{"formula": "Li₃In₃SnTe₄Se₄", "sg": "Pc", "case": "(100) slab", "xc": "ML-r2SCAN+rVV10", "surface energy [J/m²]": 0.43}
{"formula": "BaPd3Sc2", "sg": "Cmmm", "case": "(201) surface", "xc": "ML-r2SCAN+rVV10", "surface energy [J/m²]": 1.02}
{"formula": "NiGaAlS4", "sg": "P4122", "case": "(112) surface", "xc": "ML-r2SCAN+rVV10", "surface energy [J/m²]": 0.93}
{"formula": "Ba₃MnIr₃O₁₄", "sg": "Cm", "case": "(111) slab", "xc": "ML-r²SCAN", "surface energy [J/m²]": 0.73}
{"formula": "Ni2Rh3Ga2", "sg": "R3m", "case": "(01-18) surface", "xc": "ML-r²SCAN", "surface energy [J/m²]": 1.86}
{"formula": "MgAs₂Al", "sg": "I4̄", "case": "(110) slab", "xc": "ML-r²SCAN", "surface energy [J/m²]": 0.60}
{"formula": "Pt₂Te₁₃", "sg": "P2₁/m", "case": "(001) slab", "xc": "ML-r2SCAN+rVV10", "surface energy [J/m²]": 0.23}
{"formula": "La3MgO", "sg": "Imm2", "case": "(010) surface", "xc": "ML-r2SCAN+rVV10", "surface energy [J/m²]": 0.91}
{"formula": "LaGaIrW₂₇N₄", "sg": "P1", "case": "(001) slab", "xc": "ML-r²SCAN", "surface energy [J/m²]": 1.39}
{"formula": "Co₃Al₄", "sg": "R3̄m", "case": "(101̄7) slab", "xc": "ML-r²SCAN", "surface energy [J/m²]": 1.97}
{"formula": "Sr2Ir(OH)8", "sg": "P21/c", "case": "(010) surface", "xc": "ML-r²SCAN", "surface energy [J/m²]": 0.49}
{"formula": "LiSr₂FeN₂", "sg": "P4₂/mmc", "case": "(110) slab", "xc": "ML-r²SCAN", "surface energy [J/m²]": 0.79}
{"formula": "Nb₂VO₅", "sg": "P1", "case": "(111) slab", "xc": "ML-r²SCAN", "surface energy [J/m²]": 1.18}
{"formula": "Cs₂Li₂La₃ScS₈", "sg": "Cmc2₁", "case": "(010) slab", "xc": "ML-r²SCAN", "surface energy [J/m²]": 0.26}
{"formula": "Ba2GaNbO6", "sg": "Fm-3m", "case": "(331) surface", "xc": "ML-r²SCAN", "surface energy [J/m²]": 1.22}
{"formula": "Zn(NO₂)F₃", "sg": "P6₃/m", "case": "(101̄4) slab", "xc": "ML-r2SCAN+rVV10", "surface energy [J/m²]": 0.32}
{"formula": "Zr4Pt3Re5", "sg": "R-3m", "case": "(02-21) surface", "xc": "ML-r²SCAN", "surface energy [J/m²]": 2.61}
{"formula": "NiIrTe2", "sg": "P-3m1", "case": "(0001) surface", "xc": "ML-GGA-PBEsol", "surface energy [J/m²]": 0.49}
{"formula": "Ca₂Er₃MgHg₄Pt", "sg": "Cm", "case": "(010) slab", "xc": "ML-r²SCAN", "surface energy [J/m²]": 0.98}
{"formula": "La₄O₃N", "sg": "Pm3̄m", "case": "(111) slab", "xc": "ML-r²SCAN", "surface energy [J/m²]": 1.11}
{"formula": "W3B4", "sg": "P-6m2", "case": "(20-23) surface", "xc": "ML-r²SCAN", "surface energy [J/m²]": 3.13}
{"formula": "HfBe₄C₃", "sg": "R3̄m", "case": "(011̄5) slab", "xc": "ML-GGA-PBEsol", "surface energy [J/m²]": 1.94}
{"formula": "Cs₅In₂Bi₂", "sg": "C2/m", "case": "(001) slab", "xc": "ML-r2SCAN+rVV10", "surface energy [J/m²]": 0.21}
{"formula": "SrNi₂Si", "sg": "Pmmn", "case": "(012) slab", "xc": "ML-r²SCAN", "surface energy [J/m²]": 1.32}
{"formula": "K₂Se₂S", "sg": "Pnma", "case": "(201) slab", "xc": "ML-r2SCAN+rVV10", "surface energy [J/m²]": 0.32}
{"formula": "Hf₃Ag₃Ge₈Pd₄Rh₄", "sg": "P3m1", "case": "(022̄1) slab", "xc": "ML-r²SCAN", "surface energy [J/m²]": 1.28}
{"formula": "SrAgScTe₃", "sg": "Pnma", "case": "(101) slab", "xc": "ML-r2SCAN+rVV10", "surface energy [J/m²]": 0.54}
{"formula": "Y₅Al₂", "sg": "R3̄m", "case": "(011̄2) slab", "xc": "ML-r²SCAN", "surface energy [J/m²]": 1.13}
{"formula": "Nb₃Pd₂PtC", "sg": "Pmmn", "case": "(001) slab", "xc": "ML-r²SCAN", "surface energy [J/m²]": 1.86}
{"formula": "Ca₆PbN₂Se", "sg": "Fm3̄m", "case": "(100) slab", "xc": "ML-r²SCAN", "surface energy [J/m²]": 0.84}
{"formula": "Ni6GaSn", "sg": "P-6m2", "case": "(10-10) surface", "xc": "ML-r²SCAN", "surface energy [J/m²]": 1.63}
{"formula": "Ba2BiSbO6", "sg": "Fm-3m", "case": "(311) surface", "xc": "ML-r²SCAN", "surface energy [J/m²]": 0.83}